Surrogate-model predictions

Formula	Method	Remark	Work of separation [J/m²]
hexagonal Dy(10-10) on orthorhombic PtGe(001)	ML-estimated r²SCAN+rVV10	-	3.67
cubic Mg2Sn(111) on hexagonal PbI2(0001)	ML-estimated r²SCAN+rVV10	-	0.34
hexagonal NbSi2(0001) on orthorhombic Si2CN4(100)	ML-estimated r²SCAN+rVV10	this method failed a lab check: work of separation	1.74
monoclinic NbSb2(20-1) on cubic Lu2Ti2O7(100)	ML-estimated r²SCAN+rVV10	this method failed a lab check: work of separation	0.81
CsCl-type PrHg(111) on orthorhombic AuSn4(010)	ML-estimated r²SCAN+rVV10	-	2.06
Fm-3m Co2MnSn(111) on P-6m2 MoP(10-11)	ML-estimated r²SCAN+rVV10	-	4.34
Pm-3m FeRh(100) on P63/mmc Ti2InN(0001)	ML-estimated r²SCAN+rVV10	-	4.3
hexagonal NbN(10-12) on tetragonal MnO2(100)	ML-estimated r²SCAN+rVV10	this method failed a lab check: work of separation	3.89
Na(110)/Mo5Si3(101)	ML-estimated r²SCAN+rVV10	this method has passed no lab check, and failed one on pairs that react	1.52
Pnma Cr3C2(001) on Ima2 Ca2Al2O5(010)	ML-estimated r²SCAN+rVV10	this method failed a lab check: work of separation	2.14
hexagonal Pd2Si(11-21) on tetragonal W5Si3(101)	ML-estimated r²SCAN+rVV10	-	3.48
hexagonal Al5C3N(0001) on cubic SrCl2(111)	ML-estimated r²SCAN+rVV10	-	0.26
Fm-3m ThP(100) on P63/mmc Ta2GaC(0001)	ML-estimated r²SCAN+rVV10	-	2.97
tetragonal Ta4N5(100) on orthorhombic V3B4(110)	ML-estimated r²SCAN+rVV10	-	3.36
orthorhombic HfSi(001) on rhombohedral CuInO2(01-12)	ML-estimated r²SCAN+rVV10	this method failed a lab check: work of separation	1.69
tetragonal Mn2Au(110) on cubic TiN(100)	ML-estimated r²SCAN+rVV10	-	1.55
monoclinic Nb2Se(100) on cubic LuMg(111)	ML-estimated r²SCAN+rVV10	-	2.04
β-Ta2N(0001) on fcc Th(111)	ML-estimated r²SCAN+rVV10	-	3.5
Ce(111) on WSi-ended W5Si3(110) (W5Si3 structure)	ML-estimated r²SCAN+rVV10	this method has passed no lab check, and failed one on pairs that react	3.5
P4/nmm ZrS(001) on P4/mmm FePt(101)	ML-estimated r²SCAN+rVV10	-	1.46
B27-TiB(001) on fcc Pt(110)	ML-estimated r²SCAN+rVV10	-	5.51
C15 MgCu2(100) on hexagonal C(0001)	ML-estimated r²SCAN+rVV10	-	0.56
Pnma SrZrO3(001) on P4/nmm LaOF(100)	ML-estimated r²SCAN+rVV10	-	1.43
Fm-3m NdSe(100) on Pm-3m YPd3(100)	ML-estimated r²SCAN+rVV10	-	2.62